Surrogate-model predictions for known or invented materials:

Within ML-HSE06 + spin-orbit coupling, the In0.8125Ga0.1875As0.3125P0.6875/InxAl1−xAs (x = 0.5) heterojunction grown on InP(110) (remark: this method failed a lab check) is found to have a CBM of In0.5Al0.5As relative to In0.8125Ga0.1875As0.3125P0.6875 of 0.34 eV.